Q: What does ML-r²SCAN give for perovskite gadolinium scandate?
A: The orientation-averaged linear expansion coefficient α(300 K) is 7.4 ×10⁻⁶ K⁻¹.

Task: estimate the ML-r2SCAN, quasi-harmonic to first order result for tetragonal Ca2SiO4 (dicalcium silicate) (I-42d).
Answer: r2SCAN-calculated average linear thermal expansivity at T = 300 K 4.0 ×10⁻⁶ K⁻¹